Output of a DFT surrogate for known or invented materials (not calculations).

| Formula | Symmetry | Theory | σ_abs/V for a small spherical nanoparticle in water at λ = 700–1350 nm [μm²/μm³] |
|---|---|---|---|
| Hf2PTe | No. 194 | ML-r2SCAN+rVV10 | 7.09 |
| La2Zn4GeMg3 | No. 115 | ML-r²SCAN | 5.42 |
| In6ScY2 | No. 191 | ML-r²SCAN | 4.67 |
| CrNbCP | No. 187 | ML-r²SCAN | 3.98 |